Neural-network predictions for real and hypothetical materials (not first-principles results)

When the MgCl2 (0001)/CsH (100) heterojunction is calculated with ML-r²SCAN+rVV10 with HSE06 band edges, the valence offset (film less substrate) is -5.36 eV.
When the In0.1875Al0.0625Ga0.75As/Hg0.1875Zn0.5625Cd0.25S0.4375Se0.4375Te0.125 heterojunction, coherently strained to (001)-oriented GaAs is calculated with ML-HSE06+SOC (remark: this method failed a lab check), the electron barrier from the first layer into the second is -0.30 eV.
When a-Mg0.45Si0.31Y0.19Ti0.05O0.87N0.39 is calculated with an ML model of a learned potential, the density is 3.49 g/cm³.
When a VS2 contact to 1L WSe2 is calculated with ML-r²SCAN+rVV10, the unrelaxed work of separation is 0.35 J/m².
When amorphous W13As14Se51Te22 is calculated with ML-r²SCAN+rVV10 (remark: a learned potential made the glass), the Young's modulus is 19.6 GPa.
We ran ML-DFT-r2SCAN on a (010)-oriented ordered Sc0.125Al0.875N surface (space group Cm, #8) and found that its surface energy is 2.20 J/m².
We ran ML-DFT-HSE06 on Ta4ZnSi (space group I422) and found that its predicted band gap is 0.00 eV.
We ran ML-r²SCAN+rVV10 on In5BiSe (space group P6/mmm) and found that its plasma frequency is 5.64 eV.
When NbIr on GaAs(001) is calculated with ML-DFT-r2SCAN, the interface energy is 1.04 J/m².
When the interchange of one Nb atom and one Fe atom in FeRh4NbAg2 (space group P4/mmm, #123) (charge: 0) is calculated with ML-DFT-r2SCAN, the energy to exchange two nearby atoms is -0.03 eV.
When CuCaO2 (space group R-3m, #166) is calculated with ML-r²SCAN, quasi-harmonic to first order, the mean linear thermal expansion at 300 K by r2SCAN is 8.7 10⁻⁶/K.
When Rb2PaSi3O9 (space group P63/m) is calculated with ML-DFT-r2SCAN, the hole mass is 38 m_e.